Source of all values: a machine-learned model estimating the named method's output, not calculations or measurements. Some random noise has been added.

Entry for Ge containing Nb at an interstitial site attached to a dopant-vacancy complex of composition Se2V (remark: all defects neutral): ML-estimated HSE06 stepwise interstitial binding energy = about 2.1 eV.
ML-estimated HSE06 predicts the defect-defect binding energy for the Mg_Ge substitutional defect and the Sc_i defect side by side in SiGe (remark: all defects neutral) to be about 2.9 eV.
According to ML-estimated HSE06, the neutral-state binding energy for the Cl interstitial paired with Co at a site normally held by In at nearest-neighbour distance in InGaAs2 equals 0.5 eV.
The ML-estimated HSE06 prediction for the neutral-pair binding energy of a defect pair in ZnTe with Mn on the Zn sublattice next to the Mn_i defect is 2.6 eV.
Question: For W at an interstitial site at the interface that Si(111) forms with TiB2 (remark: an idealized interface), what is the segregation energy (minimum dopant energy over interface sites minus its energy within the semiconductor) in ML-estimated r2SCAN? Answer: about -2.72 eV.
The predicted complex binding energy (sum of the two neutral formation energies minus that of the neutral pair) for the first-neighbour pair formed by Cd substituting for Cu and the Cl interstitial in Cu2O, using ML-estimated HSE06, is about 2.2 eV.
Note on the product of Ru at an interstitial site falling into the N vacancy in wurtzite AlN: binding energy (drop in energy from two distant neutral defects to one neutral pair) with ML-estimated HSE06 is about 3.5 eV.
The ML-estimated HSE06 number for the defect-pair binding energy (all species neutral, positive for attraction) of a single O interstitial and interstitial S on neighbouring sites in Ge is 0.62 eV.
We consider the Ti2AlN (MAX phase)/Si(001) interface with an interstitial Na atom (remark: an idealized interface), for which the ML-estimated r2SCAN segregation energy (final minus initial energy as the dopant leaves the semiconductor interior for the best interface site) is -1.28 eV.
The best-site segregation energy (interface minus semiconductor interior) for an extra Cu atom between lattice sites at the interface of Nb3Sn (relaxed from COD 1523423) on Si(110) (remark: an idealized interface), according to ML-estimated r2SCAN, is -1.7 eV.
The ML-estimated HSE06 neutral-pair binding energy (positive when the pair is more stable than its separate neutral parts) for substitutional S and the Cu interstitial in adjacent positions in the C lattice is 1.4 eV.
Note that the ML-estimated r2SCAN interfacial work of separation for In(101) on MoSi-ended Mo3Si(001) (A15 structure) with 6.7 H atoms per square nanometre between them (remark: not checked against measurements) is 1.1 J/m2.
The value we adopt for the ML-estimated r2SCAN segregation energy (best interface site versus semiconductor bulk, negative values favour pile-up) of a single F interstitial at the plane of contact between Nb and Ge(001) (remark: an idealized interface) is -0.8 eV.
